Machine-learning estimates, not calculations

| compound | space group | case | functional | result |
|---|---|---|---|---|
| HfO2 | - | vacancy-mediated Se_O (V_O partner) with charge +2, polar orthorhombic | ML-estimated HSE06 | migration barrier 2.03 eV |
| SiC | F-43m | vacancy-mediated N diffusion, 3C, on Si's site, paired with a vacancy of Si, charge -2 | ML-estimated HSE06 | rate-limiting migration barrier 5.57 eV |